Estimates, from a fitted model

compound | ML-estimated direct gap [eV]
Sn₀.₉₅Sb₀.₀₅S₂ = 2.6
Ta₀.₁₃Hf₀.₅N₀.₈₇O₁.₅ = 3.7
Rb₁.₅₄Ti₇.₄Cu₀.₆O₁₆ = 2.8
Cs2AgBiBr1.77I4.23 = 2.1
BaLaGa₂S₆ (P2₁/c, #14) = 3.4
Nb₃N₅ = 1.6
Sn₀.₅₅Ca₀.₄₅S = 1.9
ZnAl₀.₆Ga₁.₄O₄ = 5.5
Ge₃Sb₃Ir = 0.69
AlTiTl3S7 = 1.9
Mg₃Rh₂Si₂.₂₅Ge₀.₇₅O₁₂ = 3.4
S₁₅Br₁₇ = 2.9